Machine-learning estimates, not calculations

- I41md NbAs(001)/P-6m2 WC(11-20) interface: ML-r2SCAN+rVV10 work of separation 4.85 J/m2